# Properties predicted by machine learning (not first-principles results)

When N on O's site in MgHfMoO6 (P42nm) (in the growth that favours it most) is calculated with ML-r2SCAN with HSE06 band edges (remark: further charges may be stable), the midgap formation energy is 3.06 eV. We ran ML-r2SCAN+rVV10 on C12H14S4O6Zn (P-1) and found that its enthalpy of formation is -0.40 eV/atom. When the KTaxNb1−xO3 (x = 0.25)/BaSnO3 heterojunction (substrate: AgNbO3(001)) is calculated with an ML model of a dielectric-dependent hybrid with spin–orbit coupling (remark: this method failed a lab check), the valence band offset ΔEv (positive if lower in BaSnO3) is 0.42 eV. When ZnSr2Ge2OSe6 (110) (P-421m) (from the bulk band edges) is calculated with ML-r2SCAN, the ionization potential (IP) is 6.01 eV. We ran ML-r2SCAN on Ba in the Co matrix (T = 550 K) and found that its segregation free energy at grain boundaries (ΔF_seg) is -2.21 eV. When the F vacancy in UNa2F8 (I4/mmm) (under the most favorable growth conditions for the defect) is calculated with ML-r2SCAN with HSE06 band edges (remark: further charges may be stable), the midgap formation energy is -0.25 eV. We ran ML-r2SCAN on BaTeF6 (P212121) (T = 300 K) and found that its κ_lat without phonon-isotope scattering is 0.78 W/(m·K). We ran ML-r2SCAN on a largely disordered HfNi/HfSiO4 gate stack (remark: a learned potential made the glass; this method failed a lab check) and found that its effective work function of the metal on the dielectric is 3.93 eV. We ran ML-r2SCAN+rVV10 on the monolayer PdSe2/Mo(100) interface and found that its ideal work of separation (unrelaxed) is 5.46 J/m². When the β-(InxGa1−x)2O3 (x = 0.25)/β-(AlxGa1−x)2O3 (x = 0.125) heterojunction (substrate: β-Ga2O3(−201)) is calculated with an ML model of a dielectric-dependent hybrid with spin–orbit coupling (remark: this method failed a lab check), the valence band offset ΔEv (positive if lower in β-Al0.25Ga1.75O3) is 0.33 eV. When WSc3Li2Cs3O10 (P21/c) is calculated with ML-r2SCAN+rVV10, the incompressibility is 73 GPa. We ran ML-r2SCAN+rVV10 on Ra6H22C22N7Cl3 (P1) and found that its conduction-band effective mass is 1.55 mₑ. When BiRuF8 (P-1) is calculated with ML-r2SCAN+U+rVV10, the shear modulus of elasticity is 14.1 GPa. When a-(Y2O3)0.564(In2O3)0.145(GeO2)0.205(WO3)0.085 is calculated with ML-r2SCAN (remark: a learned potential made the glass), the static dielectric constant is 17.3. When rhombohedral KLaO2(0001) deposited on tetragonal SrCu2O2(100) is calculated with ML-r2SCAN+rVV10 with HSE06 band edges, the valence band offset ΔEv (positive if lower in SrCu2O2) is 0.46 eV. We ran ML-HSE06 on amorphous Al39Si22Sr21Ta18 oxide (remark: a learned potential made the glass) and found that its estimated band gap including tail states is 5.29 eV.